crystal  symmetry  functional  c-axis hole effective mass [m_e]
ZrOPo  P4/nmm  ML-r2SCAN+rVV10  2.74
RbZn4(BO3)3  P2/c  ML-r²SCAN  6.5
OsOFCl  Imm2  ML-r2SCAN+rVV10  11.6
Li2CoF4  Pbam  ML-r2SCAN+U  12.9
CsLi2Br3  Cmcm  ML-r2SCAN+rVV10  2.57
Y12Cu3Te2MoO27  P-1  ML-r²SCAN  10.0
MgInBiS4  I-4  ML-r²SCAN  2.85
Zr3Pd2F16  Pc  ML-r²SCAN  18.3
K2LiAs  P63/mmc  ML-r2SCAN+rVV10  10.1
CsRbSeO3  P-3m1  ML-r²SCAN  2.85
BaPbSe2  P4/mmm  ML-r2SCAN+rVV10  0.265
MgMnInO4  P4_122  ML-r2SCAN+U  7.3
Sn2Y2Te5  P-3m1  ML-r2SCAN+rVV10  0.39
Ba4ZrSe6  R-3c  ML-r²SCAN  1.19
Cs2Zn2ZrSe4S  C2/m  ML-r2SCAN+rVV10  2.03
KNb4Br11  I-42m  ML-r²SCAN  6.6
Y6Lu6SeSO16  P2_1/c  ML-r²SCAN  3.4
SnNb7Cl12  R-3  ML-r2SCAN+rVV10  2.45
CsTl(SeO4)2  R-3  ML-r²SCAN  7.4
Ca3BrH5  Cmmm  ML-r2SCAN+rVV10  0.87
MgTeB2O7  Pbcm  ML-r²SCAN  5.1
LiAgPb2Cl6  R3  ML-r2SCAN+rVV10  5.5
LaSb3O9  Pnma  ML-r²SCAN  6.5
C2H8CaO6As2  C2/c  ML-r2SCAN+rVV10  3.7
EuTaTiAs2O11  P4/nmm  ML-r²SCAN  6.0
K4Ta3VO12  C2/m  ML-r²SCAN  3.5
Sr2NF  R-3m  ML-r2SCAN+rVV10  22.0
Al2Cd2Si3As6  P-31m  ML-r²SCAN  0.257
Bi2AgAlS5  Cmc2_1  ML-r²SCAN  1.44
NbV5Mo4O27  Imm2  ML-r²SCAN  4.5
Hg2NiPuO8  Cmmm  ML-r2SCAN+U  2.31
Rb2BiF5  P4/mmm  ML-r²SCAN  1.16